Rough figures, taken from calculations and perturbed at random

approximate DFT-HSE06 run on monoclinic HfO2 [P2_1/c, #14], tin–vacancy pair moving on the hafnium sublattice, -4 charge state finished: E_mig along [0 0 1] = 3.31 eV
approximate DFT-r2SCAN run on rutile GeO2 [P4_2/mnm, #136], sulfur–vacancy pair moving on the oxygen sublattice, +2 charge state finished: migration energy in the (0 0 1) plane = 2.19 eV
approximate DFT-r2SCAN run on ZnSe [F-43m], S migration by the interstitial mechanism, zinc-blende, charge 0 finished: energy barrier for three-dimensional migration = 0.56 eV
approximate DFT-r2SCAN run on AlN, interstitial lithium (Li_i) diffusion, +1 charge state finished: E_mig along [0 0 1] = 1.47 eV
approximate DFT-r2SCAN run on orthorhombic YF3 [Pnma, #62], interstitial boron (B_i) diffusion, -1 charge state, unpaired electrons: 2 (remark: In HSE06 the form with 0 unpaired electrons is 0.13 eV lower, and its own barrier is 1.29 eV) finished: migration energy in the (1 0 0) plane = 1.45 eV
approximate DFT-HSE06 run on MgO, fluorine–vacancy pair moving on the oxygen sublattice, +3 charge state (remark: The guest and the vacancy have formal charges of one sign, so they may repel, and be kept together only by the definition) finished: energy barrier for three-dimensional migration = 2.2 eV
approximate DFT-HSE06 run on bixbyite Y2O3 [Ia-3, #206], interstitial gold (Au_i) diffusion, +1 charge state finished: energy barrier for three-dimensional migration = 0.25 eV
approximate DFT-r2SCAN run on CdTe, interstitial boron (B_i) diffusion, +1 charge state finished: energy barrier for three-dimensional migration = 0.59 eV
approximate DFT-r2SCAN run on GaP, interstitial tungsten (W_i) diffusion, neutral (remark: If the spin changes on the way, to 2 unpaired electrons, the barrier in r2SCAN in the smaller cell could be as low as 2.00 eV; If the spin changes on the way, to 4 unpaired electrons, the barrier in r2SCAN could be as low as 1.76 eV; If the spin changes on the way, to 4 unpaired electrons, the barrier in HSE06 could be as low as 1.84 eV) finished: energy barrier for three-dimensional migration = 2.2 eV
approximate DFT-r2SCAN run on SnO [P4/nmm], Cl migration by the interstitial mechanism, tetragonal, charge +1 finished: migration energy in the (0 0 1) plane = 1.12 eV
approximate DFT-r2SCAN run on InP, interstitial arsenic (As_i) diffusion, +1 charge state (remark: The lowest form's or the saddle's largest moves, in the smaller cell and then in HSE06, add up to over 0.8 Å, so HSE06's value is less sure) finished: energy barrier for three-dimensional migration = 0.84 eV